However they are worded, all statements below give machine-learned estimates of the named method's results, not calculations or measurements. Some random noise has been added.

Method: ML-HSE; property: binding energy (positive means attraction) for neutral pair from neutral constituents; structure: the complex formed by Si replacing S and Sr replacing Mo in 2H-MoS2; value: 0.9 eV.
In the ML-r²SCAN description of one vanadium atom in an interstitial position in the interfacial region of Nb3Ge/SiGe(110) (remark: an idealized interface), the interface segregation energy (lowest-energy interface site minus semiconductor bulk site) is -2.0 eV.
The ML-HSE data give the pair binding energy (energy cost of separating the pair) for neutral defects for P on O's site next to interstitial Au in Cu2O (Pn-3m) as about 1.3 eV.
Using ML-r²SCAN, we find that the best-site segregation energy for an interface between ZrGe2 and SiGe(100) containing one Se atom in place of a host Si atom (remark: an idealized interface) is -1.3 eV.
In this work, the binding energy of the complex (energy released on pairing) for neutral defects for interstitial C next to interstitial Pd in HfSiO4 (I41/amd) at the ML-HSE level is 4.6 eV.
Modelling the InN3V cluster in diamond cubic Si (Fd-3m) with ML-HSE, one finds that the total neutral-cluster binding energy is 8.5 eV.
ML-r2SCAN+rVV10 predicts the work of separation for an interface holding 9.5 S atoms per square nanometre between Mo(110) and B-terminated aluminium diboride-structured TiB2(0001) (remark: this method has passed no lab check, and failed one on pairs that react) to be 1.0 J/m2.
Question: For the complex formed by an antimony substitutional on phosphorus and a vanadium substitutional on gallium in zinc-blende gallium phosphide, what is the binding energy for neutral defects (> 0 is attractive) in ML-HSE? Answer: 0.1 eV.
What does ML-r2SCAN+rVV10 give for the relaxed work of separation (impurity left on the energetically preferred surface) of the Hf(0001)/FeSi-structured CoSi(001) interface after the addition of O impurities at 1.3e15 cm⁻² (remark: this method has passed no lab check, and failed one on pairs that react)? about 2.4 J/m2.
With exchange and correlation described by ML-HSE, the binding energy (positive if they attract) (between neutral defects) for Br on F's site next to interstitial W in CaF2 (Fm-3m) is -0.41 eV.
ML-HSE | a monovacancy with two Sn and one Te substituted in its first shell in diamond-cubic germanium | total neutral-cluster binding energy | 3.7 eV
Note on the phosphorus–hydrogen complex (P_Si–Hᵢ) in zinc-blende Si₀.₅Ge₀.₅ (an ordered alloy): binding energy (positive if they attract) (between neutral defects) with ML-HSE is about 0.82 eV.
[ML-HSE] The pairing energy for neutral pair from neutral constituents (energy cost of separating the pair) for Sb on Si's site next to interstitial Cu in HfSiO4 (I41/amd) is 0.71 eV.
Within the ML-r2SCAN+rVV10 approximation, the relaxed work of separation (impurity left on the energetically preferred surface) for Bi(0001) in contact with MnP-structured NiSi(210) across an interface containing 2.9 atoms/nm² of N (remark: this method has passed no lab check, and failed one on pairs that react) takes the value 0.9 J/m2.
Within the ML-r2SCAN+rVV10 approximation, the impurity-modified work of separation for Fe2P-structured Pd2Si(11-21) coated with Cu(001), with F at 0.56 monolayer coverage at the boundary (remark: this method has passed no lab check, and failed one on pairs that react) takes the value about 0.94 J/m2.
Within the ML-HSE approximation, the total vacancy-dopant binding energy for a monovacancy with two In and two Sn substituted in its first shell in germanium (Ge) (remark: all defects neutral) takes the value 3.18 eV.
With exchange and correlation described by ML-r²SCAN, the segregation energy (negative when the best interface site is more stable than a site inside the semiconductor) for interstitial W in the interfacial region of ZrNi3/Si(100) (remark: an idealized interface) is about -2.08 eV.
For reference, the ML-r²SCAN best-site segregation energy for SrGe (relaxed from COD 2311053) on Si(110) with the F interstitial at the interface (remark: an idealized interface) is about -3.5 eV.
